Estimates, from a fitted model

For each compound: ML-estimated band gap E_g [electron volts]; ML-estimated bulk modulus [GPa]; ML-estimated characteristic Debye temperature [K]
BaIn2(V2O7)2 = 2.46 55 350
Ba3Dy2Se5Cl2 = 2.51 43 210
KCdSiO3F = 5.16 73 370
CdTeBr = 2.17 24 150
CsCuI3 [No. 139] = 1.36 13 110
S0.9O0.1 = 2.67 10 190
BaAg(BS2)3 = 2.83 25 220
Rb3Ba2Ho3Si4S16 = 3.43 29 230
Eu2Ge4Se7 = 1.57 35 200
La2Ba2Se2O3 = 3.20 63 240
Cs4NbBi3Se9 = 1.16 20 130
Mg0.98Ni0.02O = 6.52 160 950
Li2ZrSeS2 = 2.22 45 320
KMnAs3P10O31 = 3.88 41 420
Al0.7In0.3N = 3.69 180 660
BiIn0.05Sb0.95Te3 = 0.20 39 160
Br6CeFe [No. 2] = 2.05 15 140
CaLa2ZnO5 = 4.73 120 410
Ge0.75Sb0.25PPt = 0.66 180 360
Sm2GeS5 = 2.34 68 290
Cu1.95Ag0.05CdGeS4 = 1.98 77 300
Hg0.03Cd3.97As2I3 = 1.89 30 150
Rb3InP2 = 1.25 20 170
SiZn0.8Pb0.2O3 = 4.80 100 450
Gd1.3Sc0.7Se3 = 1.11 71 240
KB15 = 0.58 160 1100
PdNb1.88V0.12S4Se2 = 0.76 50 240
BaTi0.84Sc0.16O2.9 = 3.34 130 440
Sn(WO4)2 [No. 198] = 3.99 74 310
Tl2Ga2SeO3 = 2.46 50 200
NaK3TiSe4 [P-43m] = 2.34 17 160
RbSbS2O8 = 4.62 23 250